Estimates only: a machine-learned model predicted what each named method would give, and no value below is a calculation or measurement. Some random noise has been added.

For V_Cd–N_Te in zincblende cadmium(II) telluride, the ML-predicted HSE06 binding energy of the complex (energy cost of separating the pair) for neutral pair from neutral constituents is -0.31 eV.
Property: pair binding energy (neutral pair from neutral constituents, energy cost of separating the pair); system: the C–P complex (C(B)–P(N)) in c-BN; ML-predicted HSE06 value: 2.0 eV.
The complex binding energy for neutral defects (> 0 is attractive) for an interstitial aluminum atom adjacent to tungsten-site ruthenium (Al_i–Ru_W) in 2H-tungsten disulfide, according to ML-predicted HSE06, is 1.5 eV.
What does ML-predicted HSE06 give for the complex binding energy for neutral pair from neutral constituents (positive means attraction) of an As–Sn defect pair (AsHf–SnHf) in m-HfO2? 0.76 eV.
The pair stabilization energy (energy saved by combining two neutral defects into a neutral complex) that ML-predicted HSE06 assigns to Si on the S sublattice in the first coordination shell of Te occupying one S site in molybdenum disulfide monolayer is about 0.6 eV.
For a lithium dopant on a cadmium site neighboring a chlorine dopant on a tellurium site in zinc blende CdTe (#216), ML-predicted HSE06 gives the binding energy of the complex for neutral defects (> 0 is attractive) as 1.8 eV.
Method: ML-predicted HSE06; property: neutral-pair binding energy (positive when the pair is more stable than its separate neutral parts); structure: Be substituting for Te and one Pt atom in place of a host Te atom on neighbouring sites in molybdenum ditelluride monolayer; value: 0.8 eV.
As for a bismuth-for-oxygen substitution next to an interstitial gold atom (Bi(O)–Au(i)) in hexagonal lanthana (P-3m1, No. 164), the pairing energy (neutral pair from neutral constituents, positive = bound) with ML-predicted HSE06 comes out at 1.3 eV.
The ML-predicted HSE06 result for the complex binding energy for neutral pair from neutral constituents (energy released on pairing) of a defect pair of a substitutional hydrogen impurity at the carbon site and zinc at an interstitial site in 4H-carborundum is about 4.49 eV.
